# Estimates from a network trained on simulations for real and hypothetical materials

At the ML-r²SCAN+rVV10 shifted to the HSE06 gap level, the potassium gallium chloride KGaCl3 in P2_1/c shows a refractive index n (λ = 589 nm) of 1.74.
According to ML-DFT (r2SCAN), Mg8C5N10I in Imma (at 300 K) has a heat-capacity-weighted relative anharmonic linewidth (% of phonon frequency) of 1.52.
At the ML-DFT (r2SCAN) level, intermetallic NiAg4 in C2/m shows a formation energy per atom including spin-orbit coupling of 0.13 eV per atom.
At the ML-DFT (r2SCAN) level, LaPt3Si in I-4 shows a λ at the reflectance dip of 523 nm.
According to ML-r²SCAN+rVV10, Pb(001) on Ta3N5(110) (pseudobrookite structure) has an interfacial spacing d of 2.28 Å.
At the ML-DFT (r2SCAN) level, CuIn3Sb2Te2 in Fmm2 shows a hole DOS mass mdh of 0.74 m_0.
According to ML-DFT (r2SCAN), the yttrium chromium oxide YCr2O4 in R3m has an ab-plane hole mass of 6.7 m_0.
At the ML-DFT (r2SCAN) level, intermetallic Mn2CoAl in F-43m shows an ε1 at 633 nm of 11.2.